Estimates, from a fitted model

Columns: ML-estimated indentation hardness [GPa]; ML-estimated highest optical mode frequency [cm^-1]; ML-estimated volume per atom [Å³ per atom]
FeGe2Ti2, 8.7 336 14.92
Dy3Nd5O12, 7.4 583 15.59
Nb2P0.14As0.86C (space group P63/mmc), 6.4 625 13.98
HfMnTaTiZr, 5.7 280 18.45
CeCl4RuSi2, 2.83 481 23.9
Hg0.92Cd0.08O, 1.84 613 16.08
TiN0.9021O0.0279, 20.9 588 9.70
Co2B25, 29.0 1058 7.12
AlMn2P2 (space group Cmmm), 5.7 458 14.71
CaZr2Fe2Ge4, 8.0 309 17.39
Eu(MnSi)2, 6.9 390 17.89
ScB0.79Rh3C0.21, 9.3 600 13.41
CV8, 6.7 635 12.71
TaNbMo0.33WAu0.67, 6.3 248 16.91
Ir0.0056Cu1.1Bi0.97Pt0.83Pd0.1344S2.96, 1.50 349 20.3
Fe1.008Ni0.042P, 8.1 458 11.72
CNi2, 7.2 740 9.23
La0.5Ho2.5TaO7, 9.0 851 13.43
C2Fe3, 13.2 759 9.00
Ti2Al0.7Sn0.3C, 5.3 638 14.06
Bi2N3Pb2Te2, 1.37 438 23.1
Co6N7, 7.3 711 9.60